Properties predicted by machine learning for materials that may not exist

When Cr in Cu at 700 K is calculated with ML-DFT-r2SCAN, the grain-boundary segregation free energy ΔG_seg is -0.30 eV. We ran ML-DFT-r2SCAN on the Ag host with Y solute at T = 650 K and found that its grain-boundary segregation free energy ΔG_seg is -0.39 eV. We ran ML-DFT-r2SCAN on the Cu host with H solute at T = 500 K and found that its grain-boundary segregation free energy ΔG_seg is -0.22 eV. When Ti in Cu at 900 K is calculated with ML-DFT-r2SCAN, the grain-boundary segregation free energy ΔG_seg is -0.42 eV. When the Co host with P solute at T = 600 K is calculated with ML-DFT-r2SCAN, the grain-boundary segregation free energy ΔG_seg is -0.87 eV. We ran ML-DFT-r2SCAN on the Pt host with Pb solute at T = 550 K and found that its grain-boundary segregation free energy ΔG_seg is -0.59 eV. When Ta in Au at 500 K is calculated with ML-DFT-r2SCAN, the grain-boundary segregation free energy ΔG_seg is -0.17 eV. We ran ML-DFT-r2SCAN on the Ag host with Sn solute at T = 900 K and found that its grain-boundary segregation free energy ΔG_seg is -0.13 eV. We ran ML-DFT-r2SCAN on the Ru host with Tc solute at T = 550 K and found that its grain-boundary segregation free energy ΔG_seg is -0.09 eV. When the Ni host with Ti solute at T = 400 K is calculated with ML-DFT-r2SCAN, the grain-boundary segregation free energy ΔG_seg is -0.44 eV. We ran ML-DFT-r2SCAN on the Rh host with B solute at T = 800 K and found that its grain-boundary segregation free energy ΔG_seg is -1.14 eV. When the Cu host with H solute at T = 650 K is calculated with ML-DFT-r2SCAN, the grain-boundary segregation free energy ΔG_seg is -0.20 eV. When the Al host with O solute at T = 650 K is calculated with ML-DFT-r2SCAN, the grain-boundary segregation free energy ΔG_seg is -0.31 eV. We ran ML-DFT-r2SCAN on S in Pt at 600 K and found that its grain-boundary segregation free energy ΔG_seg is -1.21 eV. When the Ti host with Mn solute at T = 850 K is calculated with ML-DFT-r2SCAN, the grain-boundary segregation free energy ΔG_seg is -0.17 eV. We ran ML-DFT-r2SCAN on the Ag host with Y solute at T = 600 K and found that its grain-boundary segregation free energy ΔG_seg is -0.40 eV. When Hg in Cu at 400 K is calculated with ML-DFT-r2SCAN, the grain-boundary segregation free energy ΔG_seg is -0.55 eV. When the Cu host with S solute at T = 700 K is calculated with ML-DFT-r2SCAN, the grain-boundary segregation free energy ΔG_seg is -0.96 eV. When the Cl impurity in HCP Co at T = 600 K is calculated with ML-DFT-r2SCAN, the grain-boundary segregation free energy ΔG_seg is -1.11 eV. We ran ML-DFT-r2SCAN on the Pt host with Bi solute at T = 550 K and found that its grain-boundary segregation free energy ΔG_seg is -0.72 eV. We ran ML-DFT-r2SCAN on the Ru host with Hf solute at T = 450 K and found that its grain-boundary segregation free energy ΔG_seg is -0.49 eV. When Br in Ni at 900 K is calculated with ML-DFT-r2SCAN, the grain-boundary segregation free energy ΔG_seg is -1.23 eV. When the Ni host with H solute at T = 700 K is calculated with ML-DFT-r2SCAN, the grain-boundary segregation free energy ΔG_seg is -0.27 eV. When Au in Cu at 400 K is calculated with ML-DFT-r2SCAN, the grain-boundary segregation free energy ΔG_seg is -0.34 eV. We ran ML-DFT-r2SCAN on the Cu host with Mg solute at T = 900 K and found that its grain-boundary segregation free energy ΔG_seg is -0.44 eV. When the Ir host with Zn solute at T = 650 K is calculated with ML-DFT-r2SCAN, the grain-boundary segregation free energy ΔG_seg is -0.31 eV. We ran ML-DFT-r2SCAN on Co in hcp Co at 900 K and found that its grain-boundary segregation free energy ΔG_seg is -0.10 eV. When Ca in Pd at 750 K is calculated with ML-DFT-r2SCAN, the grain-boundary segregation free energy ΔG_seg is -0.52 eV. We ran ML-DFT-r2SCAN on Ba in Ti at 750 K and found that its grain-boundary segregation free energy ΔG_seg is -0.59 eV. We ran ML-DFT-r2SCAN on the Rh host with Ta solute at T = 800 K and found that its grain-boundary segregation free energy ΔG_seg is -0.18 eV. We ran ML-DFT-r2SCAN on the Ta host with Rh solute at T = 550 K and found that its grain-boundary segregation free energy ΔG_seg is -0.61 eV. When Cd in Al at 600 K is calculated with ML-DFT-r2SCAN, the grain-boundary segregation free energy ΔG_seg is -0.38 eV.